CaSrZrO₄ (calcium strontium zirconium oxide) [I4mm, No. 107] was studied in ML-DFT (r2SCAN), where its high-frequency dielectric constant equals 3.9.
Ra₂AlRuO₆ (radium aluminum ruthenium oxide) [P1, No. 1] was studied in ML-hybrid DFT (HSE06), where its high-frequency dielectric constant equals 5.0.
InSe₂ (indium selenide) [P1̄, No. 2] was studied in ML-DFT (r2SCAN), where its high-frequency dielectric constant ε_∞ (r2SCAN) equals 8.
Within ML-DFT (r2SCAN), Zn₁₆SnGe₈Si₇As₃₂ [P1, No. 1] is found to have a high-frequency dielectric constant ε_∞ (r2SCAN) of 12.